Rough figures, taken from calculations and perturbed at random

baddeleyite-type HfO2, pair made of a magnesium atom occupying a hafnium lattice site and a tungsten atom occupying a hafnium lattice site
functional: approximate HSE06
binding energy Eb for Mg_Hf^2- + W_Hf^+ → (Mg_Hf-W_Hf)^- (> 0 is attractive): 0.96 eV

wurtzite AlN [P63mc], pair made of a calcium atom occupying an aluminum lattice site and a zinc atom occupying an aluminum lattice site
functional: approximate HSE06
(+/0) CTL above the VBM: -0.24 eV